| Compound | Space group | Method | G-modulus [GPa] |
|---|---|---|---|
| Ca2Rh3Ir2Zr4 | Fmmm | ML-r2SCAN meta-GGA | 37.2 |
| ordered FrLi2Al6Po6Sb1.5As1.5 | #1 | ML-r2SCAN meta-GGA | 15.7 |
| Mg-Pd compound MgPd3 | #59 | ML-r2SCAN meta-GGA | 43.9 |
| Ca-Mg-Ga compound CaMgGa3 | #119 | ML-r2SCAN meta-GGA | 41.1 |
| Ca2AgAl | P-4m2 | ML-r2SCAN meta-GGA | 16.5 |
| Y-Rh-Pt-Sn compound Y2RhPtSn4 | #38 | ML-r2SCAN meta-GGA | 31.5 |
| Ta-Fe-W compound Ta3FeW4 | #123 | ML-r2SCAN meta-GGA | 95 |
| TaS5 (tantalum sulfide) | #11 | ML-r²SCAN+D4 | 16.2 |
| Zn-Zr-Os-Sn compound ZnZrOsSn | #216 | ML-r2SCAN meta-GGA | 33.9 |
| RhB4 (rhodium boride) | #59 | ML-r2SCAN meta-GGA | 151 |
| P2Pd4ScZn | #129 | ML-r2SCAN meta-GGA | 42.2 |
| CaMg2Al6O12 (calcium magnesium aluminum oxide) | #174 | ML-r2SCAN meta-GGA | 131 |